ML estimates for known or invented materials (not simulated directly):

orthorhombic LiAlTeSe (Pna21, orthorhombic) was studied in ML-HSE06 hybrid DFT, where its predicted bandgap equals 3.6 eV.
Within ML-r²SCAN+rVV10, bilayer AuNbI (remark: this method failed a lab check) is found to have a work of separation of 0.33 J m⁻².
Within ML-r²SCAN+rVV10, the (22-1) surface of Na3SrYPd3Au4Se12 (C2/m) is found to have a surface energy of 0.5 J m⁻².
Within ML-r²SCAN with HSE06's shift, amorphous La68B32 oxide (remark: a learned potential made the glass; this method failed a lab check) is found to have a predicted Tauc gap of 5.5 eV.
a film of Li(110) on rock salt-type LiF(110) was studied in ML-r²SCAN+rVV10 (remark: this method failed a lab check), where its work of separation equals 0.6 J m⁻².
Within ML-r2SCAN meta-GGA, Si30.7Hf4.5Al2.7O37.3N24.8 glass (remark: a learned potential made the glass) is found to have a static relative permittivity of 7.4.
cubic TiN(100) on an orthorhombic CaNb2O4(010) substrate was studied in ML-r²SCAN+rVV10 with HSE06 band edges (remark: this method failed a lab check), where its electron Schottky barrier equals 2.0 eV.
The (001) surface of triclinic Fe7H12Ga2O11S (P-1, triclinic) (from the bulk band edges) was studied in ML-HSE06 hybrid DFT, where its E_vac − E_VBM equals 4.7 eV.
Within ML-r²SCAN+rVV10 with HSE06 band edges, cubic AlSb(110) on sillenite Bi12GeO20(100) is found to have a valence band discontinuity ΔEv (positive if higher in the film) of 2.2 eV.
a film of Ca(001) on molybdenum disilicide-type MoSi2(101) was studied in ML-r²SCAN+rVV10 (remark: this method failed a lab check), where its work of separation equals 2.3 J m⁻².
Within ML-r2SCAN meta-GGA, crystalline NbPt on amorphous SiO2 (remark: a learned potential made the glass; this method failed a lab check) is found to have an effective gate work function φm,eff of 4.4 eV.
triclinic ReMo2O9Cl (P-1, triclinic) was studied in ML-r²SCAN+rVV10, where its effective hole mass equals 5 m_0.
Within ML-r2SCAN meta-GGA, rhombohedral Y8Mg16In2Cu5Rh (R3m, rhombohedral) is found to have a predicted bandgap of 0.0 eV.
Within ML-r2SCAN meta-GGA, NaCr3Rh2Se4S4 (C2/m) is found to have a shear modulus of 28 GPa.
hexagonal CoCu2Sn2P3Ir12 (P-62m, hexagonal) was studied in ML-r2SCAN meta-GGA, where its ωp equals 2.8 eV.
Within ML-r²SCAN+rVV10 with HSE06 band edges, the ML PdS2/ZrSiTe interface (remark: this method failed a lab check) is found to have an electron Schottky barrier of 0.9 eV.
Within ML-r²SCAN+rVV10, the (110) surface of orthorhombic Pb2YInS5 (Cmc21, orthorhombic) is found to have an E_vac − E_VBM of 5.7 eV.
The (210) surface of orthorhombic CsScPb (Pnma, orthorhombic) was studied in ML-r2SCAN meta-GGA, where its E_vac − E_VBM equals 3.0 eV.
Within ML-r2SCAN meta-GGA, the (210) surface of tetragonal Nb4NiGe (P4/mcc, tetragonal) is found to have a work function Φ of 4.2 eV.
The (10-10) surface of hexagonal MgPd2Ga2 (P-6m2, hexagonal) was studied in ML-r2SCAN meta-GGA, where its surface energy equals 1.1 J m⁻².
Within ML-r2SCAN meta-GGA, cubic ScPdCuAl (F-43m, cubic) is found to have a shear modulus of 41 GPa.
a film of Mo(110) on valentinite-type Sb2O3(100) was studied in ML-r²SCAN+rVV10 with HSE06 band edges, where its electron Schottky barrier equals 1.1 eV.
Within ML-HSE06+SOC, Hg0.125Zn0.875S0.5625Te0.4375/In0.75Ga0.25As0.5P0.5 on InP(001) (remark: this method failed a lab check) is found to have a valence band discontinuity ΔEv (positive if higher in the first layer) of -0.2 eV.
Within ML-r²SCAN+rVV10, TlRh11O6F24 (I-4m2) is found to have a shear modulus of 35 GPa.